compound & space group & case & theory & valence band maximum below the vacuum level [eV] \\
\hline
ordered Mg0.25Hg0.25Cd0.5Te & #121 & (101) slab, from the bulk band edges & ML-HSE06 & 5.89 \\
Li4Sr2MgSi2N6 & #12 & (010) slab, from the bulk band edges & ML-HSE06 & 3.31 \\
InAg2BiS4 (indium silver bismuth sulfide) & #150 & (10-10) slab, from the bulk band edges & ML-HSE06 & 5.92 \\
K2BeGeS4 & #5 & (12-1) slab, from the bulk band edges & ML-r²SCAN+rVV10 & 5.52 \\
CeZr7O16 & P-1 & (100) surface, from the bulk band edges & ML-HSE06 & 6.84 \\
ordered ZnIn0.125Ga1.875O4 & #166 & (10-11) slab, from the bulk band edges & ML-r²SCAN & 6.59 \\
C7H5O2Cl (chlorobenzoic acid) & #2 & (1-20) slab, from the bulk band edges & ML-HSE06 & 6.42 \\
MgSb (magnesium antimonide) & #61 & (010) slab, from the bulk band edges & ML-HSE06 & 4.78 \\